Rough figures, taken from calculations and perturbed at random

With approximate HSE06, we obtain for a Mg_Cu substitution next to a V_O vacancy in cuprite (Cu2O) (remark: Mg_Cu–v_O(0) has rearranged away from the named sites) a depth of the 0/-1 level below the CBM of -0.07 eV.

Calculations on one Ga atom in an interstitial position next to N occupying one O site in β-Ga2O3 with approximate HSE06 (remark: N_O–Ga_i(+4) may not be converged) yield a ε(+4/+2) measured down from the conduction band edge of 3.75 eV.